These calculated values have been blurred a little, so none is exact.

Within approximate DFT-r2SCAN, the migration barrier for 3D percolation for diffusion of In-site Ge via In vacancies in bixbyite indium(III) oxide (Ia3̄, q = -2) comes to 2.32 eV.
The predicted conduction band offset ΔEc (positive if lower in the bottom layer) for monolayer PtS₂ stacked on monolayer HfS₂, using approximate r2SCAN+rVV10 with HSE06 band edges, is about 0.95 eV.
Approximate DFT-HSE06 | C replacing N at the interface between AlN and the GaN(0001) substrate (2.85×10¹⁴ per cm²) | substitutional impurity energy on the nitrogen site in the bulk region of GaN, referenced to the principal interface site | about 0.0 eV
In approximate DFT-HSE06, the (−/2−) level's depth below the conduction band minimum associated with O on S's site next to a vacancy of Mo in 2H-MoS2 (P63/mmc) is about 0.34 eV.
What does approximate r2SCAN (VASP, relaxed, k points: 4) give for the electron SBH shift of P for Si in the film (site 3, with 3 Y and 3 Si as neighbours) at a contact of amorphous Y0.33Si0.67 on Si, sample 4? about 0.1 eV.
In this work, the substitutional impurity energy on the aluminum site in the bulk region of AlAs, referenced to the principal interface site for Zn substituting for Al or Ga at the AlAs/GaAs(001) interface (1.56×10¹⁴ per cm²) at the approximate DFT-r2SCAN level is 0.25 eV.
Property: interfacial segregation energy relative to bulk Si₀.₂₅Ge₀.₇₅; system: Te substituting for Ge or Si at the interface of Ge grown on Si₀.₂₅Ge₀.₇₅(001) (1.59×10¹⁴ per cm²) (remark: the alloy is an ordered stand-in); approximate DFT-HSE06 value: -0.03 eV.
